{"formula": "Si0.15625Ge0.84375/Si0.8125Ge0.1875 on Si(110)", "xc": "ML-HSE06+SOC", "remark": "this method failed a lab check", "band offset VBM(Si0.15625Ge0.84375) − VBM(Si0.8125Ge0.1875) [eV]": 0.71}
{"formula": "NbN(100)/ML ZrSe2 contact", "xc": "ML-r2SCAN+rVV10 with HSE06 band edges", "remark": "this method failed a lab check", "barrier height ΦBn [eV]": 0.21}
{"formula": "orthorhombic SnGeO3", "sg": "Pnma, orthorhombic", "case": "O_i", "xc": "ML-r2SCAN with HSE06 band edges", "remark": "further charges may be stable", "(0/+) defect level above the top of the valence band [eV]": 0.41}
{"formula": "IrSi(010)/Te4O9(0001) stack", "xc": "ML-r2SCAN+rVV10 with HSE06 band edges", "remark": "this method failed a lab check", "barrier height ΦBn [eV]": 0.68}
{"formula": "amorphous Ta71La29 oxide", "xc": "ML-r2SCAN", "remark": "a learned potential made the glass", "zero-frequency dielectric constant": 19.8}
{"formula": "a-Co50Fe27Si4B19", "xc": "ML-r2SCAN", "remark": "a learned potential made the glass", "density ρ [g/cm3]": 7.84}
{"formula": "trigonal Mg2SrLi3F9", "sg": "P-3m1, trigonal", "xc": "ML-r2SCAN", "hole effective mass mp* [mₑ]": 5.8}
{"formula": "YCo5(10-10)/BeS(110) interface", "xc": "ML-r2SCAN+rVV10", "remark": "this method failed a lab check", "work of separation [J m-2]": 1.49}
{"formula": "MoSe2(0001)/LiNbO3(11-20) interface, coincidence cell 2", "xc": "ML-r2SCAN+rVV10", "remark": "this method failed a lab check", "work of separation [J m-2]": 0.32}
{"formula": "YMgZnIn", "sg": "P2221", "xc": "ML-r2SCAN", "unscreened plasma frequency [eV]": 4.07}
{"formula": "triclinic SiAg6Bi2F28", "sg": "P-1, triclinic", "case": "(1-10) slab, from the bulk band edges", "xc": "ML-r2SCAN", "VBM depth below vacuum [eV]": 9.00}
{"formula": "La0.5Y0.5GaO3/BaZr0.75Sn0.25O3 (substrate: PbHfO3(001))", "xc": "an ML model of a dielectric-dependent hybrid+SOC", "remark": "this method failed a lab check", "band offset VBM(La0.5Y0.5GaO3) − VBM(BaZr0.75Sn0.25O3) [eV]": 0.39}
{"formula": "Ti6CuGa", "sg": "Pmm2", "xc": "ML-r2SCAN", "G [GPa]": 53}
{"formula": "Co2FeAl(100)/rhombohedral GeTe(11-20) stack", "xc": "ML-r2SCAN+rVV10 with HSE06 band edges", "remark": "this method failed a lab check", "barrier height ΦBn [eV]": 0.51}
{"formula": "non-crystalline Al0.62Sr0.38O0.696N0.409", "xc": "ML-r2SCAN", "remark": "a learned potential made the glass", "zero-frequency dielectric constant": 11.6}
{"formula": "yttrium oxide (Y2O3)", "sg": "C2/m, no. 12", "case": "manganese substitutional on yttrium", "xc": "ML-r2SCAN with HSE06 band edges", "remark": "further charges may be stable", "(0/+) defect level above the top of the valence band [eV]": 2.06}